# Values estimated by a neural network for materials that may not exist

We ran an ML model of a dielectric-dependent hybrid + SOC on the YScO3/Sr0.5Pb0.5HfO3 heterojunction, pseudomorphic on BaTiO3(001) (remark: this method failed a lab check) and found that its electron barrier from the first layer into the second is -2.03 eV. We ran an ML model of a dielectric-dependent hybrid + SOC on Ba0.5Sr0.5Sn0.5Ti0.5O3/LaGaO3 on LaGaO3(001) (remark: this method failed a lab check) and found that its electron barrier from the first layer into the second is 0.71 eV. We ran an ML model of a dielectric-dependent hybrid + SOC on the KTaO3/SrZr0.75Ge0.25O3 heterojunction, pseudomorphic on PbHf0.5Sn0.5O3(001) (remark: this method failed a lab check) and found that its electron barrier from the first layer into the second is 2.05 eV. We ran an ML model of a dielectric-dependent hybrid + SOC on the β-AlGaO3/β-Al0.5In0.25Ga1.25O3 heterojunction, pseudomorphic on β-In0.25Ga1.75O3(010) (remark: this method failed a lab check) and found that its electron barrier from the first layer into the second is -0.78 eV. When BaTiO3/LaAl0.25Sc0.75O3 on NaTaO3(001) is calculated with an ML model of a dielectric-dependent hybrid + SOC (remark: this method failed a lab check), the electron barrier from the first layer into the second is 2.89 eV. We ran an ML model of a dielectric-dependent hybrid + SOC on the β-Al1.5Ga0.5O3/β-Al1.25Ga0.75O3 heterojunction, pseudomorphic on β-In0.25Ga1.75O3(−201) (remark: this method failed a lab check) and found that its electron barrier from the first layer into the second is -0.17 eV. We ran an ML model of a dielectric-dependent hybrid + SOC on Ca0.5Pb0.5Zr0.5Ge0.5O3/Ba0.5Ca0.5Sn0.75Ti0.25O3 on Sr0.5Pb0.5HfO3(001) (remark: this method failed a lab check) and found that its electron barrier from the first layer into the second is -1.08 eV. We ran an ML model of a dielectric-dependent hybrid + SOC on KTa0.25Sb0.75O3/La0.5Y0.5Al0.75Ga0.25O3 on Ca0.5Pb0.5HfO3(001) (remark: this method failed a lab check) and found that its electron barrier from the first layer into the second is 3.95 eV. When the BaTiO3/Sr0.5Pb0.5TiO3 heterojunction, pseudomorphic on Ba0.5Pb0.5Hf0.25Sn0.75O3(001) is calculated with an ML model of a dielectric-dependent hybrid + SOC (remark: this method failed a lab check), the electron barrier from the first layer into the second is 0.13 eV. We ran an ML model of a dielectric-dependent hybrid + SOC on the PbTiO3/LaLu0.75Y0.25O3 heterojunction, pseudomorphic on KNbO3(001) (remark: this method failed a lab check) and found that its electron barrier from the first layer into the second is 3.57 eV. When LaScO3/CaSnO3 on Ba0.5Pb0.5TiO3(001) is calculated with an ML model of a dielectric-dependent hybrid + SOC (remark: this method failed a lab check), the electron barrier from the first layer into the second is -2.18 eV. We ran an ML model of a dielectric-dependent hybrid + SOC on the Sr0.5Ca0.5HfO3/AgTaO3 heterojunction, pseudomorphic on PrScO3(001) (remark: this method failed a lab check) and found that its electron barrier from the first layer into the second is -2.22 eV. When the SrZrO3/Ba0.5Sr0.5Zr0.75Sn0.25O3 heterojunction, pseudomorphic on PbSnO3(001) is calculated with an ML model of a dielectric-dependent hybrid + SOC (remark: this method failed a lab check), the electron barrier from the first layer into the second is 0.09 eV. When the SrSn0.75Ti0.25O3/KTa0.25Nb0.75O3 heterojunction, pseudomorphic on KTaO3(001) is calculated with an ML model of a dielectric-dependent hybrid + SOC (remark: this method failed a lab check), the electron barrier from the first layer into the second is -1.89 eV. When the LaAl0.5Sc0.5O3/SrZrO3 heterojunction, pseudomorphic on BaTiO3(001) is calculated with an ML model of a dielectric-dependent hybrid + SOC (remark: this method failed a lab check), the electron barrier from the first layer into the second is -0.90 eV. When the NaNb0.5Sb0.5O3/KNbO3 heterojunction, pseudomorphic on KTaO3(001) is calculated with an ML model of a dielectric-dependent hybrid + SOC (remark: this method failed a lab check), the electron barrier from the first layer into the second is -1.01 eV. We ran an ML model of a dielectric-dependent hybrid + SOC on the Sr0.5Pb0.5Zr0.75Ti0.25O3/PbTiO3 heterojunction, pseudomorphic on Ba0.5Pb0.5SnO3(001) (remark: this method failed a lab check) and found that its electron barrier from the first layer into the second is -0.98 eV. We ran an ML model of a dielectric-dependent hybrid + SOC on the β-Al1.25Ga0.75O3/β-Al1.5Ga0.5O3 heterojunction, pseudomorphic on β-Ga2O3(−201) (remark: this method failed a lab check) and found that its electron barrier from the first layer into the second is 0.18 eV. We ran an ML model of a dielectric-dependent hybrid + SOC on the β-Al1.25Ga0.75O3/β-In0.5Ga1.5O3 heterojunction, pseudomorphic on β-Ga2O3(001) (remark: this method failed a lab check) and found that its electron barrier from the first layer into the second is -1.43 eV. When the β-Al0.25In0.5Ga1.25O3/β-In0.25Ga1.75O3 heterojunction, pseudomorphic on β-Al1.5In0.5O3(001) is calculated with an ML model of a dielectric-dependent hybrid + SOC (remark: this method failed a lab check), the electron barrier from the first layer into the second is 0.03 eV. When the SrTiO3/CaSnO3 heterojunction, pseudomorphic on BaTiO3(001) is calculated with an ML model of a dielectric-dependent hybrid + SOC (remark: this method failed a lab check), the electron barrier from the first layer into the second is 0.33 eV. We ran an ML model of a dielectric-dependent hybrid + SOC on the β-Ga2O3/β-Al0.25Ga1.75O3 heterojunction, pseudomorphic on β-Al2O3(010) (remark: this method failed a lab check) and found that its electron barrier from the first layer into the second is 0.27 eV. When the PbSnO3/Y0.5Bi0.5ScO3 heterojunction, pseudomorphic on SrZr0.5Hf0.5O3(001) is calculated with an ML model of a dielectric-dependent hybrid + SOC (remark: this method failed a lab check), the electron barrier from the first layer into the second is 1.28 eV. When the β-AlIn0.25Ga0.75O3/β-In0.25Ga1.75O3 heterojunction, pseudomorphic on β-AlIn0.25Ga0.75O3(−201) is calculated with an ML model of a dielectric-dependent hybrid + SOC (remark: this method failed a lab check), the electron barrier from the first layer into the second is -0.67 eV.